Crystal	Space group	System	Theory	Remark	Result
non-crystalline ZnO-GeO$_2$-HfO$_2$ (32 mol% GeO$_2$ and 4 mol% HfO$_2$, balance ZnO)	-	-	ML-r²SCAN+rVV10	a learned potential made the glass	energy of formation -1.77 eV/atom
CrSi2	P6222	neutral Si vacancy, Si-rich	ML-r²SCAN	-	formation energy E$_f$ 1.59 eV